Surrogate-model predictions

formula	theory	remark	work of separation [J m⁻²]
NbO(110) (Pm-3m)/Sn(100) (I4_1/amd)	ML-r²SCAN+rVV10	-	1.38
NbN(100) (Fm-3m)/Cu2GeSe3(010) (Cc)	ML-r²SCAN+rVV10	this method failed a lab check: work of separation	1.38
interface between Sr(111) and Mo2N(001) (anti-anatase structure)	ML-r²SCAN+rVV10	this method has passed no lab check, and failed one on pairs that react	1.7
TiAl3(001) (I4/mmm)/LiTl(100) (Pm-3m)	ML-r²SCAN+rVV10	-	1.82
Ti3SiC2(0001) (P6_3/mmc)/VH2(111) (Fm-3m)	ML-r²SCAN+rVV10	-	4.53
P-6m2 WC(11-20) on P63/mmc AgCoO2(0001)	ML-r²SCAN+rVV10	this method failed a lab check: work of separation	2.71
NiO(100) (Fm-3m)/GeSe(100) (Pnma)	ML-r²SCAN+rVV10	-	0.73
Pm-3m SrTl(100) on P63/mmc Ti2InN(0001)	ML-r²SCAN+rVV10	-	2.72